Estimates, from a fitted model

Columns: ML-estimated total thermal conductivity [W/m·K]; ML-estimated Debye temperature θ_D [K]; ML-estimated enthalpy of formation from the elements [eV/atom]; ML-estimated Young modulus [GPa]
As0.96Fe2Pd0.04, 5.4 300 -0.13 100
Al3AsP4, 4.80 460 -0.51 120
ScAs0.2P0.8, 15.4 480 -1.65 160
K6FeAg2, 10.8 120 0.12 9
Ce2Mn4Si4O15, 2.65 480 -2.98 140
Mg0.04Ga1.96O3, 10.8 560 -2.28 220
Ca8Gd2Ta2As6O25, 1.41 380 -2.77 100
NaP3 (Im-3), 3.14 280 -0.25 29
K2Hf3SCl12, 0.84 160 -2.09 21
Sr2Ca2Zn3As7, 1.15 280 -0.84 80
Ge1.5Hf1.5Fe3.71O0.22, 5.00 360 -0.49 210
MgSi0.9Ge0.1N2Yb0.02O0.03, 14.7 840 -1.37 260
NaLu(WS4)2, 1.64 200 -0.98 39
Cs0.2K1.8O3, 1.13 250 -1.13 29
HgAs2, 2.20 170 0.02 43
RbPb2Cl5, 0.472 150 -1.50 24